Approximate values: calculated results with some random noise added.

For B substituting for Ga or In at the In0.25Ga0.75N/GaN(0001) interface (2.85 x 10^14 cm^-2), we find the approximate DFT (r2SCAN) energy to move the dopant from the main interface site to the Ga site in the third atomic layer of GaN to be about 0.65 eV.
For N substituting for As or P at the In0.5Ga0.5P/GaAs(001) interface (1.56 x 10^14 cm^-2), the energy to move the dopant from the main interface site to the As site in the third atomic layer of GaAs expected from approximate DFT (r2SCAN) is 0.23 eV.
For a system consisting of Sn_Ge or Sn_Si at the Ge/Si0.25Ge0.75(001) heterointerface (1.59 x 10^14 cm^-2) (remark: the alloy is an ordered stand-in), the approximate hybrid DFT (HSE06) ΔE vs. main interface site (Ge site, atomic layer 1 of Ge) is about -0.03 eV.
What does approximate DFT (r2SCAN) give for the energy change on moving the impurity from the main interface site to a substitutional site in the second atomic layer of Ge of B in place of Ge or Si at the interface of Ge on Si0.25Ge0.75(001) (1.59×10¹⁴ per cm²) (remark: the alloy is an ordered stand-in)? about 0.0 eV.
Going by approximate hybrid DFT (HSE06), the energy on the As site in the first atomic layer of In0.5Ga0.5As relative to the main interface site for Te substituting for As or P at the In0.5Ga0.5As/InP(001) interface (1.43 x 10^14 cm^-2) should be about 0.00 eV.
We report the approximate DFT (r2SCAN) energy change on moving the impurity from the main interface site to a substitutional site in the second atomic layer of Si for Sb substituting for Ge or Si at the Si/Si0.75Ge0.25(001) interface (1.66 x 10^14 cm^-2) (remark: the alloy is an ordered stand-in) as 0.03 eV.
Question: For Mg substituting for Al or In at the In0.5Al0.5As/InP(001) interface (1.43 x 10^14 cm^-2), what is the site energy when replacing aluminum in the interior of In0.5Al0.5As, with the main interface site taken as zero in approximate DFT (r2SCAN)? Answer: 0.0 eV.
System: Cd substituting for Al or Ga at the Al0.5Ga0.5As/GaAs(001) interface (1.56 x 10^14 cm^-2); functional: approximate DFT (r2SCAN); site energy when replacing gallium in the interior of Al0.5Ga0.5As, with the main interface site taken as zero: 0.02 eV.
For the energy at the Ga site in the seventh atomic layer of GaAs relative to the main interface site for Sc substituting for Ga or In at the In0.25Ga0.75As/GaAs(001) interface (1.56 x 10^14 cm^-2), the approximate DFT (r2SCAN) value is about 0.3 eV.
